Machine-learning estimates, not calculations

Crystal & Space group & Case & Method & Result \\
\hline
Si-I & - & complex of In in place of one Si atom and an extra, interstitial Be atom & ML-estimated HSE06 & binding energy for In_Si(-1) + Be_i(0) → In_Si–Be_i(-1) 0.27 eV \\
corundum (Al2O3) & - & Si on Al's site next to interstitial Ni & estimated HSE06 & reaction energy gain for Si_Al(+1) + Ni_i(+3) → Si_Al–Ni_i(+4) -1.3 eV \\
zinc-blende InP & - & nearest-neighbour pair of a single Ag atom replacing In and a single Cl atom replacing P & surrogate HSE06 & binding energy (positive if they attract) (Fermi level at the conduction band's bottom) 1.38 eV \\
polar orthorhombic HfO2 & - & one O atom in an interstitial position and K at a site normally held by Hf on neighbouring sites & ML-HSE06 & binding energy (positive if they attract) (Fermi level at the host's own trapped hole's level) 0.28 eV \\
cubic CeO2 & - & nearest-neighbor pair of interstitial C and As on the O site & estimated HSE06 & fixed-charge binding energy for As_O(+3) + C_i(+4) → As_O–C_i(+7) -1.11 eV \\
wurtzite AlN & - & Ni on Al's site next to Zr on Al's site & ML-estimated HSE06 & reaction energy gain for Ni_Al(0) + Zr_Al(+1) → Ni_Al–Zr_Al(+1) 0.06 eV \\
zinc-blende SiGe & F-43m & Ga on Ge's site next to interstitial Na, an ordered alloy & ML-predicted HSE06 & neutral complex dissociation energy 1.58 eV \\
HfZrO4 & Pc & substitutional beryllium on the hafnium sublattice paired with a C_Zr substitution, an ordered alloy & ML-estimated HSE06 & association energy for Be_Hf(0) + C_Zr(0) → Be_Hf–C_Zr(0) 1.46 eV \\
hexagonal La2O3 & - & Be_La-N_O pair & estimated HSE06 & binding energy of the pair in charge state +1 1.41 eV \\
litharge-type SnO & - & complex of In replacing a Sn atom and an Y_Sn substitution & ML-estimated HSE06 & binding energy at E_F = mid-gap 0.24 eV \\
germanium & - & nearest-neighbour configuration of Pd substituting for Ge and an empty Ge lattice site & ML-HSE06 & neutral-state association energy 1.5 eV \\
anatase TiO2 & - & nearest-neighbour configuration of a single Te atom replacing O and a single Ge atom replacing Ti & ML-estimated HSE06 & binding energy for Ge_Ti(0) + Te_O(+8) → Ge_Ti–Te_O(+8) 0.35 eV \\
β-Ga2O3 & - & Fe_Ga-Si_Ga pair & ML-HSE06 & charge-conserving binding energy for Fe_Ga(+1) + Si_Ga(+1) → Fe_Ga–Si_Ga(+2) -0.23 eV \\
rutile GeO2 & - & nearest-neighbor pair of tellurium substituting for oxygen and a nitrogen atom occupying an oxygen site & ML-predicted HSE06 & binding energy at E_F = the conduction band's bottom 0.24 eV \\
wurtzite GaN & - & vacant N site in the first coordination shell of a single In atom replacing Ga & ML-HSE06 & energy released by the reaction In_Ga(0) + v_N(+1) → In_Ga–v_N(+1) 0.57 eV \\
cubic Y2O3 & - & complex of a Fe_Y substitution and Nb on the Y site & ML-estimated HSE06 & binding energy of the pair in charge state +2 0.29 eV \\
4H-SiC & P63mc & nearest-neighbour pair of P substituting for C and the Ge_C substitutional defect & ML-predicted HSE06 & binding energy (positive if they attract) (Ge_C(+1) + P_C(+1) → Ge_C–P_C(+2)) -0.32 eV \\
bulk 2H-MoS2 & - & vacancy of S next to interstitial Cl & surrogate HSE06 & binding energy (positive if they attract) (between neutral defects) 2.13 eV \\
monoclinic ZrO2 & P21/c & nearest-neighbour configuration of W occupying one Zr site and substitutional Nb on the Zr site & ML-HSE06 & binding energy associated with Nb_Zr(+1) + W_Zr(+2) → Nb_Zr–W_Zr(+3) -0.14 eV \\
zinc-blende GaAs & - & C on As's site next to Mg on Ga's site & ML-estimated HSE06 & binding energy of the -2 complex -0.15 eV \\
diamond & - & complex of substitutional As on the C sublattice and Ga in place of one C atom & ML-estimated HSE06 & binding energy (Fermi level at the conduction band's bottom) -0.47 eV \\
InGaZnO4 & P2/m & complex of B substituting for In and Na on the Ga site, an ordered alloy & ML-estimated HSE06 & equilibrium binding energy at the valence band's top 1.04 eV \\
wurtzite ZnO & - & B on the Zn site next to the O vacancy & ML-predicted HSE06 & binding energy (positive if they attract) (B_Zn(+1) + v_O(+2) → B_Zn–v_O(+3)) -0.05 eV \\
low quartz (SiO2) & - & single F atom replacing O and an interstitial Cu atom side by side & surrogate HSE06 & binding energy, neutral complex from neutral partners 4.15 eV \\